Machine-learning estimates, not calculations

Within ML-HSE06, the Mo-on-Al substitution immediately neighbouring the Ga_Al substitutional defect in sapphire (Al2O3) (remark: shallow levels aren't counted) is found to have a transition level above valence band (0/-1) of 6.22 eV.

The V_N-Co_i pair in wurtzite AlN was studied in surrogate HSE06 (remark: shallow levels aren't counted), where its position of the 0/-1 level above the VBM equals 4.46 eV.